ZrZn2/Ge (001) stack
functional: ML-DFT (r2SCAN)
interfacial energy γ: 0.23 J/m2

calcium platinum oxide (CaPtO2) (P4/mbm, #127)
functional: ML-DFT (r2SCAN)
conduction-band effective mass: 0.67 m_0

Ti4Fe9 (R-3m)
functional: ML-DFT (r2SCAN)
free-carrier plasma frequency: 3.15 eV

AuSbO4 (P2/m, #10)
functional: ML-r2SCAN+rVV10
hole eff. mass: 2.04 m_0

Nb7Cu13Ru14Pt intermetallic (P3m1, #156)
functional: ML-DFT (r2SCAN)
ΔHf: -0.14 eV/atom

Ba3CaO8 (P21/m)
functional: ML-hybrid DFT (HSE06)
predicted energy band gap: 4.24 eV

AuGa2/SiGe (110) stack
functional: ML-r2SCAN with HSE06 band edges
remark: this method failed a lab check
n-type barrier height: 0.86 eV

samarium tantalum carbide (SmTaC4) (P6/mmm, #191)
functional: ML-r2SCAN+rVV10
modulus of elasticity in shear: 140 GPa

amorphous Zr11Sn8Se81 (at.%)
functional: ML-r2SCAN+rVV10
remark: a learned potential made the glass
ΔEf: -0.31 eV/atom

bilayer of Sb3S4
functional: ML-r2SCAN+rVV10
remark: this method failed a lab check
work of adhesion (Wad): 0.333 J/m2

PdBi2/AlN (10-10) stack
functional: ML-r2SCAN with HSE06 band edges
remark: this method failed a lab check
n-type barrier height: 2.95 eV

lanthanum nitride (Fm-3m, #225), N-site C
functional: ML-r2SCAN with HSE06 band edges
remark: further charges may be stable
(0/-1) thermodynamic transition level above the valence band edge: 0.67 eV